Machine-learning estimates, not calculations

| Crystal | Method | Remark | Work of separation [J/m²] |
|---|---|---|---|
| R-3m KNdTe2(10-14) on F-43m GaN(110) | ML-predicted r2SCAN+rVV10 | - | 1.08 |
| P63/mmc CuS(0001) on Cmcm AgCuS(001) | ML-predicted r2SCAN+rVV10 | this method failed a lab check: work of separation | 0.98 |
| orthorhombic Cu$_2$MgSiS$_4$(010) with an orthorhombic RuB$_2$(100) overlayer | ML-predicted r2SCAN+rVV10 | this method failed a lab check: work of separation | 1.31 |
| orthorhombic CrB$_4$(001) with a monoclinic MoO$_2$(010) overlayer | ML-predicted r2SCAN+rVV10 | - | 2.84 |
| rhombohedral RbLuSe$_2$(10-14) with a rhombohedral CaCO$_3$(10-11) overlayer | ML-predicted r2SCAN+rVV10 | - | 0.65 |
| cubic ZnS(110) with a cubic C(100) overlayer | ML-predicted r2SCAN+rVV10 | - | 2.45 |
| cubic BN(100) with an orthorhombic TiGe$_2$(010) overlayer | ML-predicted r2SCAN+rVV10 | this method failed a lab check: work of separation | 2.37 |
| C2/m TaAs2(20-1) on P21/c Pt5Se4(001) | ML-predicted r2SCAN+rVV10 | - | 1.35 |
| trigonal SrSb$_2$O$_6$(11-20) with an InSe(0001) [P-6m2] overlayer | ML-predicted r2SCAN+rVV10 | - | 0.3 |
| orthorhombic PtSi(101) with a monoclinic Ta$_6$S(001) overlayer | ML-predicted r2SCAN+rVV10 | - | 4.64 |
| rhombohedral PtCoO$_2$(01-12) with a cubic ThGe(100) overlayer | ML-predicted r2SCAN+rVV10 | - | 2.43 |
| Im-3m Cr(110) on Cmce Ba2PdF6(100) | ML-predicted r2SCAN+rVV10 | this method failed a lab check: work of separation | 1.24 |
| Pnma Sb2S3(100) on Pnma LaRhO3(001) | ML-predicted r2SCAN+rVV10 | - | 1 |
| cubic TlBr(110) with a cubic Co$_2$MnSi(111) overlayer | ML-predicted r2SCAN+rVV10 | this method failed a lab check: work of separation | 1.16 |
| tetragonal Ni$_2$B(211) with a cubic Fe(100) overlayer | ML-predicted r2SCAN+rVV10 | - | 4.09 |
| rhombohedral CdCl$_2$(0001) with a cubic Rb$_2$Te(111) overlayer | ML-predicted r2SCAN+rVV10 | - | 0.18 |